Pb<sub>3</sub>ZnNb<sub>2</sub>O<sub>9</sub> (Pm-3m) — ML-estimated optical dielectric constant: 5.4